Estimates from a network trained on simulations for known or invented materials (not first-principles results).

amorphous Mo-La-Nb-Zr (24 at.% La, 12 at.% Nb and 6 at.% Zr, balance Mo) was studied in ML-r²SCAN (remark: a learned potential made the glass; the modulus is about 15% above a fully relaxed glass's), where its Young's modulus equals 65 GPa. amorphous La61Sn39 oxynitride with 46% N was studied in ML-r2SCAN+rVV10 (remark: a learned potential made the glass), where its Young's modulus equals 79 GPa. Within ML-r2SCAN+rVV10, amorphous Hf57B32Ge11 oxide (remark: a learned potential made the glass) is found to have a Young's modulus of 108 GPa. amorphous magnesium zirconium tantalum silicon oxide (Mg$_{0.32}$Zr$_{0.29}$Ta$_{0.21}$Si$_{0.18}$O$_{1.785}$) was studied in ML-r2SCAN+rVV10 (remark: a learned potential made the glass), where its Young's modulus equals 112 GPa.